At the ML-HSE06 with spin-orbit coupling level, orthorhombic RaMnS$_3$ [Pnma, orthorhombic] shows an estimated E$_g$ of 1.02 eV.

According to ML-DFT-HSE06, rhombohedral LiTlS [R$\bar{3}$m, rhombohedral] has an estimated E$_g$ of 1.52 eV.

According to ML-DFT-HSE06, KCeInAgTe₃Se [P1̄] has an estimated E$_g$ of 2.07 eV.

At the ML-DFT-HSE06 level, trigonal CaAg$_4$MgS$_4$ [P$\bar{3}$m1, trigonal] shows an estimated E$_g$ of 1.58 eV.

According to ML-DFT-HSE06, monoclinic KSe$_3$ [P2$_1$/m, monoclinic] has an estimated E$_g$ of 1.24 eV.

At the ML-DFT-HSE06 level, Ga7NbV8O32 [C2/m] shows an estimated E$_g$ of 1.36 eV.

At the ML-DFT-HSE06 level, AuMoO(AsO4) [C2/c] shows an estimated E$_g$ of 0.94 eV.

At the ML-GW (G₀W₀@r²SCAN) level, rhombohedral InTi$_2$(AsO$_4$)$_3$ [R$\bar{3}$c, rhombohedral] shows an estimated E$_g$ of 4.64 eV.

At the ML-DFT-HSE06 level, monoclinic Cs$_2$Rb$_2$MnCoBr$_8$ [Cm, monoclinic] shows an estimated E$_g$ of 3.19 eV.

According to ML-DFT-HSE06, triclinic NaAc(SO$_4$)$_2$ [P$\bar{1}$, triclinic] has an estimated E$_g$ of 7.90 eV.

According to ML-DFT-HSE06, orthorhombic TiNa$_2$O$_6$ [Pnn2, orthorhombic] has an estimated E$_g$ of 4.36 eV.

According to ML-G0W0 with spin-orbit coupling, tetragonal Cs$_3$Si$_5$As$_{10}$ [P4/nmm, tetragonal] has an estimated E$_g$ of 1.76 eV.

According to ML-DFT-HSE06, monoclinic K$_2$NaScCl$_6$ [P2$_1$/c, monoclinic] has an estimated E$_g$ of 5.79 eV.

According to ML-DFT-HSE06, tetragonal Sr$_4$AsTe$_2$Cl [I4/mmm, tetragonal] has an estimated E$_g$ of 1.91 eV.

At the ML-DFT-HSE06 level, orthorhombic NaLuSiO$_4$ [Pnma, orthorhombic] shows an estimated E$_g$ of 6.10 eV.

According to ML-DFT-HSE06, orthorhombic Fr$_2$(NH$_2$)I [Pnna, orthorhombic] has an estimated E$_g$ of 3.65 eV.